the (213̄0) rubidium cadmium bromide surface (P6₃/mmc) (from the bulk band edges) was studied in ML-r2SCAN+U+rVV10, where its electron affinity equals 3.4 eV. Within ML-DFT-HSE06, the (100) ThSnO₄ surface (Cmmm) (from the bulk band edges) is found to have an electron affinity of 3.9 eV. the (100) Ta₄ZrSrNa₂O₁₄ surface (P1̄) (from the bulk band edges) was studied in ML-DFT-r2SCAN, where its electron affinity equals 3.4 eV. Within ML-DFT-HSE06, the (11-1) surface of Cd2BeO3 (Cc) (from the bulk band edges) is found to have an electron affinity of 4.5 eV.